Machine-learning estimates, not calculations

According to surrogate r2SCAN+rVV10, Im-3m Mo(111) on Pm-3m LaPb3(111) has a work of interfacial separation of 2.4 J m⁻².

At the surrogate r2SCAN+rVV10 level, Pnma LaLuO3(100) on P4mm BaTiO3(110) shows a work of interfacial separation of 2.7 J m⁻².

At the surrogate r2SCAN+rVV10 level, rhombohedral MgAl2Se4(0001) deposited on cubic Rb2O(100) shows a work of interfacial separation of 0.2 J m⁻².

According to surrogate r2SCAN+rVV10, P21212 Pd7Se4(010) on I4/mmm TiGa3(101) has a work of interfacial separation of 3 J m⁻².

At the surrogate r2SCAN+rVV10 level, Cmcm CaTi2O4(001) on P63/mmc Be(10-11) shows a work of interfacial separation of 1.8 J m⁻².

At the surrogate r2SCAN+rVV10 level, the Al(001)/KTaO3(110) interface (remark: this method failed a lab check: a work of adhesion's change between two substrates) shows a work of separation (WoS) of 1.1 J m⁻².

According to surrogate r2SCAN+rVV10, hcp Er(10-10) deposited on orthorhombic HfSi(110) has a work of interfacial separation of 2.8 J m⁻².

At the surrogate r2SCAN+rVV10 level, Na(110) on PbF2(111) (fluorite structure) (remark: this method failed a lab check: a work of adhesion's change between two substrates) shows a work of separation (WoS) of 0.9 J m⁻².

At the surrogate r2SCAN+rVV10 level, orthorhombic CaZrO3(001) deposited on rhombohedral Ba3Nb2O8(01-12) shows a work of interfacial separation of 1.3 J m⁻².

According to surrogate r2SCAN+rVV10, fluorite-type NiSi2(111) deposited on FeB-type ZrGe(110) has a work of interfacial separation of 2.1 J m⁻².

According to surrogate r2SCAN+rVV10, Cmcm ScGe(001) on Fm-3m Al(110) has a work of interfacial separation of 1.6 J m⁻².

At the surrogate r2SCAN+rVV10 level, tetragonal VNi3(001) deposited on cubic ZnSe2(110) (remark: this method failed a lab check: work of separation) shows a work of interfacial separation of 3 J m⁻².

According to surrogate r2SCAN+rVV10, Pb(001) on MoSi2(110) (molybdenum disilicide structure) (remark: this method has passed no lab check, and failed one on pairs that react) has a work of separation (WoS) of 1.4 J m⁻².

At the surrogate r2SCAN+rVV10 level, rhombohedral CaPtF6(01-12) deposited on rhombohedral MnTiO3(01-12) shows a work of interfacial separation of 1.2 J m⁻².

According to surrogate r2SCAN+rVV10, tetragonal MoSi2(110) deposited on rhombohedral RbLaO2(0001) (remark: this method failed a lab check: work of separation) has a work of interfacial separation of 0.5 J m⁻².

According to surrogate r2SCAN+rVV10, cubic TmMg(110) deposited on fcc Ag(111) has a work of interfacial separation of 2.4 J m⁻².

At the surrogate r2SCAN+rVV10 level, hexagonal Hf(0001) deposited on cubic CsCl(100) (remark: this method failed a lab check: work of separation) shows a work of interfacial separation of 0.9 J m⁻².

At the surrogate r2SCAN+rVV10 level, D03 LaMg3(100) deposited on rhombohedral HgIn(11-20) shows a work of interfacial separation of 1.9 J m⁻².

According to surrogate r2SCAN+rVV10, fcc Ac(100) deposited on CsCl-type NdCd(110) has a work of interfacial separation of 1.6 J m⁻².

According to surrogate r2SCAN+rVV10, the V(110)/NbC(001) interface (remark: this method has passed no lab check, and failed one on pairs that react) has a work of separation (WoS) of 4.4 J m⁻².

According to surrogate r2SCAN+rVV10, CsCl-type PrCd(100) deposited on cubic LuRh2(111) has a work of interfacial separation of 3.7 J m⁻².

According to surrogate r2SCAN+rVV10, P-6m2 GaSe(0001) on C2/c Nb2O5(100) has a work of interfacial separation of 0.3 J m⁻².

At the surrogate r2SCAN+rVV10 level, C49 ZrSi2(021) deposited on cubic Ge(110) (remark: this method failed a lab check: work of separation) shows a work of interfacial separation of 1.8 J m⁻².

According to surrogate r2SCAN+rVV10, fcc Pt(100) deposited on C15 ZrW2(111) has a work of interfacial separation of 6.7 J m⁻².

According to surrogate r2SCAN+rVV10, cubic TbHg(110) deposited on tetragonal NiF2(110) (remark: this method failed a lab check: work of separation) has a work of interfacial separation of 1.5 J m⁻².

At the surrogate r2SCAN+rVV10 level, NaTl-type LiGa(111) deposited on cubic BeS(110) (remark: this method failed a lab check: work of separation) shows a work of interfacial separation of 0.4 J m⁻².

At the surrogate r2SCAN+rVV10 level, cubic RuGe(110) deposited on rhombohedral AlF3(10-14) shows a work of interfacial separation of 0.4 J m⁻².

At the surrogate r2SCAN+rVV10 level, Pm-3n V3Ge(110) on Pm-3m NdHg(111) shows a work of interfacial separation of 3.2 J m⁻².

At the surrogate r2SCAN+rVV10 level, orthorhombic SrCaSn(100) deposited on orthorhombic Sr2Sn(100) shows a work of interfacial separation of 1.4 J m⁻².

According to surrogate r2SCAN+rVV10, orthorhombic NiSi(001) deposited on cubic ScN(100) (remark: this method failed a lab check: work of separation) has a work of interfacial separation of 2.1 J m⁻².

According to surrogate r2SCAN+rVV10, rhombohedral InF3(0001) deposited on monoclinic HfS3(001) has a work of interfacial separation of 0.3 J m⁻².

At the surrogate r2SCAN+rVV10 level, Pm-3m VRh3(110) on Pm-3m PbTiO3(110) (remark: this method failed a lab check: work of separation) shows a work of interfacial separation of 3 J m⁻².